tetragonal Ag₃As₁₄Au₁₂Se₇ [I4̄m2]
functional: ML-r2SCAN meta-GGA
LSPR quality factor −ε′/ε″ (λ = 633 nm): 0.04

SiHfON glass (35.9 at.% Si, 4 at.% Hf, 21.1 at.% O and 39.1 at.% N)
functional: ML-r2SCAN+rVV10
remark: a learned potential made the glass
avg. CN of cations: 4.17

trigonal radium cobalt tantalum oxide (Ra₃CoTa₂O₉) [P3̄m1]
functional: ML-r2SCAN+U shifted to the HSE06 gap
refractive index at 589 nm for light polarized along c: 2.13

tetragonal Sn₃GaSmBaP₆O₂₂ [I4̄], for T = 300 K
functional: ML-r2SCAN meta-GGA
κL,c: 0.91 W m⁻¹ K⁻¹

orthorhombic intermetallic PtInAl₁₄ [Amm2]
functional: ML-r2SCAN meta-GGA
electronic density of states at the Fermi level N(EF): 0.355 per eV per atom

tetragonal intermetallic Mg₂PtAu₃Rh₄ [P4̄m2]
functional: ML-r2SCAN meta-GGA
DOS at the Fermi level: 0.82 per eV per atom

Ca13Pd2 [P-3m1]
functional: ML-r2SCAN meta-GGA
E_form (SOC): -0.20 eV/atom

triclinic lead yttrium oxide (Pb₂Y₂O₅) [P1]
functional: ML-r2SCAN meta-GGA
predicted band gap volume deformation potential: 2.73 eV